Values estimated by a neural network for possibly hypothetical materials:

We ran an ML model of the study of a defect (r²SCAN, against HSE06's band edges) on an interstitial Na atom (Na_i) in CaMgTi2O6 (space group R3, rhombohedral) (remark: further charges may be stable) and found that its defect's formation energy in mid-gap, under the growth that favours it is 0.4 eV. When an interstitial Ru atom (Ru_i) in Bi4SiSe7 (space group P-3m1, trigonal) is calculated with an ML model of the study of a defect (r²SCAN+rVV10, against HSE06's band edges) (remark: further charges may be stable), the defect's formation energy in mid-gap, under the growth that favours it is 0.9 eV. When an interstitial H atom (H_i) in Ag2CdSiTeSe3 (space group Cm, monoclinic) is calculated with an ML model of the study of a defect (r²SCAN+rVV10, against HSE06's band edges) (remark: further charges may be stable), the defect's formation energy in mid-gap, under the growth that favours it is 1.5 eV. When an interstitial Fe atom (Fe_i) in YSc3O6 (space group P21/m, monoclinic) is calculated with an ML model of the study of a defect (r²SCAN, against HSE06's band edges) (remark: further charges may be stable), the defect's formation energy in mid-gap, under the growth that favours it is 1.6 eV. When an interstitial Li atom (Li_i) in RbSr2I5 (space group I4/mcm, tetragonal) (in the growth regime where the defect forms most readily) is calculated with ML-r²SCAN with HSE06 band edges (remark: further charges may be stable), the formation energy with Fermi level in mid gap is -0.2 eV. When Pm on Ga's site in SrGa2P2 (space group P21/c) is calculated with an ML model of the study of a defect (r²SCAN, against HSE06's band edges) (remark: further charges may be stable), the defect's formation energy in mid-gap, under the growth that favours it is 1.9 eV. We ran ML-r²SCAN with HSE06 band edges on interstitial H in Ba2TiOF6 (space group Cc) (in the growth that favours it most) (remark: further charges may be stable) and found that its formation energy with Fermi level in mid gap is -0.3 eV. When Na-site Mg (MgNa) in Na2HfSi2O7 (space group P-1, triclinic) (in the growth regime where the defect forms most readily) is calculated with ML-r²SCAN with HSE06 band edges (remark: further charges may be stable), the formation energy with Fermi level in mid gap is 0.1 eV. When interstitial Cu in SrTiO3 (space group Pm-3m) is calculated with an ML model of the study of a defect (r²SCAN, against HSE06's band edges) (remark: further charges may be stable), the defect's formation energy in mid-gap, under the growth that favours it is 2.7 eV. When Mg-site vanadium in Ba2MgMoO6 (space group P21/c, monoclinic) (in the growth regime where the defect forms most readily) is calculated with ML-r²SCAN with HSE06 band edges (remark: further charges may be stable), the formation energy with Fermi level in mid gap is -2.2 eV. When a Te-site vacancy (VTe) in Li10Th3ZrHgTe12S2 (space group P2, monoclinic) (in the growth regime where the defect forms most readily) is calculated with ML-r²SCAN+rVV10 with HSE06 band edges (remark: further charges may be stable), the formation energy with Fermi level in mid gap is 2.0 eV. We ran ML-r²SCAN with HSE06 band edges on Cu-site Mg (MgCu) in Cu2SiS3 (space group Cc, monoclinic) (in the growth regime where the defect forms most readily) (remark: further charges may be stable) and found that its formation energy with Fermi level in mid gap is 1.2 eV. When Cd-site Pt (PtCd) in ordered Cd0.5Zn0.5S (space group I-42d, tetragonal) (in the growth regime where the defect forms most readily) is calculated with ML-r²SCAN+rVV10 with HSE06 band edges (remark: further charges may be stable), the formation energy with Fermi level in mid gap is 1.9 eV. When Mg on Ga's site in CuGa2AsTe2 (space group I-4m2) (in the growth that favours it most) is calculated with ML-r²SCAN+rVV10 with HSE06 band edges (remark: further charges may be stable), the formation energy with Fermi level in mid gap is 0.4 eV. When Si-site Mo (MoSi) in Mg2Si (space group Fm-3m, cubic) (in the growth regime where the defect forms most readily) is calculated with ML-r²SCAN with HSE06 band edges (remark: further charges may be stable), the formation energy with Fermi level in mid gap is 2.7 eV. We ran an ML model of the study of a defect (r²SCAN, against HSE06's band edges, with one trapped carrier's self-interaction removed) on Ti-site Mg (MgTi) in Sr2TiO4 (space group I4/mmm, tetragonal) (remark: further charges may be stable) and found that its defect's formation energy in mid-gap, under the growth that favours it is 0.1 eV. When an interstitial H atom (H_i) in BaGe4O9 (space group P321, trigonal) (in the growth regime where the defect forms most readily) is calculated with ML-r²SCAN with HSE06 band edges (remark: further charges may be stable), the formation energy with Fermi level in mid gap is 0.1 eV. When an interstitial Li atom (Li_i) in CuHg2InSe4 (space group Cm, monoclinic) is calculated with an ML model of the study of a defect (r²SCAN+rVV10, against HSE06's band edges) (remark: further charges may be stable), the defect's formation energy in mid-gap, under the growth that favours it is 0.2 eV. We ran ML-r²SCAN with HSE06 band edges on Zn-site Li (LiZn) in NaZnP (space group P4/nmm, tetragonal) (in the growth regime where the defect forms most readily) (remark: further charges may be stable) and found that its formation energy with Fermi level in mid gap is -0.5 eV. We ran ML-r²SCAN with HSE06 band edges on Al-site Si (SiAl) in NaAlSe2 (space group Pna21, orthorhombic) (in the growth regime where the defect forms most readily) (remark: further charges may be stable) and found that its formation energy with Fermi level in mid gap is 0.6 eV. We ran ML-r²SCAN+rVV10 with HSE06 band edges on a S-site vacancy (VS) in BaY2MnS5 (space group I4/mcm, tetragonal) (in the growth regime where the defect forms most readily) (remark: further charges may be stable) and found that its formation energy with Fermi level in mid gap is 0.5 eV. We ran ML-r²SCAN with HSE06 band edges on a Eu antisite on the Bi site (EuBi) in EuBi2O4 (space group C2/c, monoclinic) (in the growth regime where the defect forms most readily) (remark: further charges may be stable) and found that its formation energy with Fermi level in mid gap is 0.6 eV. When P-site O (OP) in Zn2GaPN4 (space group I-4, tetragonal) is calculated with an ML model of the study of a defect (r²SCAN, against HSE06's band edges) (remark: further charges may be stable), the defect's formation energy in mid-gap, under the growth that favours it is 7.7 eV. When interstitial H in Ca2AsN3 (space group Cmc21) is calculated with an ML model of the study of a defect (r²SCAN, against HSE06's band edges, with one trapped carrier's self-interaction removed) (remark: further charges may be stable), the defect's formation energy in mid-gap, under the growth that favours it is 1.0 eV. When an interstitial H atom (H_i) in Ba2SrAs4 (space group Fdd2, orthorhombic) (in the growth regime where the defect forms most readily) is calculated with ML-r²SCAN+rVV10 with HSE06 band edges (remark: further charges may be stable), the formation energy with Fermi level in mid gap is 1.0 eV. When interstitial Ga in GaTaO4 (space group I41md) (in the growth that favours it most) is calculated with ML-r²SCAN with HSE06 band edges (remark: further charges may be stable), the formation energy with Fermi level in mid gap is -0.8 eV. When Mn on Hf's site in Hf2(CN2)N2 (space group P-3m1) is calculated with an ML model of the study of a defect (r²SCAN, against HSE06's band edges, with one trapped carrier's self-interaction removed) (remark: further charges may be stable), the defect's formation energy in mid-gap, under the growth that favours it is 1.5 eV. We ran an ML model of the study of a defect (r²SCAN+rVV10, against HSE06's band edges) on an interstitial H atom (H_i) in Ag2SnTe2Se (space group Cmc21, orthorhombic) (remark: further charges may be stable) and found that its defect's formation energy in mid-gap, under the growth that favours it is 1.3 eV. When Se-site As (AsSe) in FeSe (space group P4/nmm, tetragonal) (in the growth regime where the defect forms most readily) is calculated with ML-r²SCAN+rVV10 with HSE06 band edges (remark: further charges may be stable), the formation energy with Fermi level in mid gap is 0.7 eV. We ran ML-r²SCAN+rVV10 with HSE06 band edges on As-site Si (SiAs) in BaAs2F12 (space group P-1, triclinic) (in the growth regime where the defect forms most readily) (remark: further charges may be stable) and found that its formation energy with Fermi level in mid gap is 0.2 eV. We ran an ML model of the study of a defect (r²SCAN+rVV10, against HSE06's band edges) on P-site Si (SiP) in ZnIn4P4S (space group R3m, rhombohedral) (remark: further charges may be stable) and found that its defect's formation energy in mid-gap, under the growth that favours it is 0.7 eV. We ran ML-r²SCAN+rVV10 with HSE06 band edges on interstitial Se in Ba2CaSe3 (space group P-3m1) (in the growth that favours it most) (remark: further charges may be stable) and found that its formation energy with Fermi level in mid gap is 1.3 eV.